At the ML-DFT-r2SCAN level, a (001) slab of tetragonal YMg$_{8}$Ni$_{4}$ in I4/mmm, #139 shows an electron work function of 3.47 eV. At the ML-DFT-r2SCAN level, a dilute Rh solute in Ir in Fm-3m shows an enthalpy of dissolution of the solute from its elemental form of -0.09 eV.